Surrogate-model predictions

formula; method; remark; work of separation W_sep [J m⁻²]
P6/mmm SrPd5(0001) on P63/mmc Mg(10-10); ML-predicted r2SCAN+rVV10; -; 3.86
SiO2 (100) [I-42d] on top of Ca4Sb2O (001) [I4/mmm]; ML-predicted r2SCAN+rVV10; -; 1.3
ZnGa2O4 (100) [Fd-3m] on top of Cu2ZnGeTe4 (001) [I-4]; ML-predicted r2SCAN+rVV10; -; 0.89
Na3As (0001) [P63/mmc] on top of InF3 (0001) [R-3c]; ML-predicted r2SCAN+rVV10; -; 1.45
NbN (10-10) [P-6m2] on top of BaPd (010) [Cmcm]; ML-predicted r2SCAN+rVV10; -; 1.5
Sr(001) on WO2(100) (tugarinovite structure); ML-predicted r2SCAN+rVV10; this method has passed no lab check, and failed one on pairs that react; 1.59
LaCuO3 (01-12) [R-3c] on top of Ca (100) [Fm-3m]; ML-predicted r2SCAN+rVV10; -; 5.44
ZrSiS (001) [P4/nmm] on top of Cd (0001) [P63/mmc]; ML-predicted r2SCAN+rVV10; -; 0.58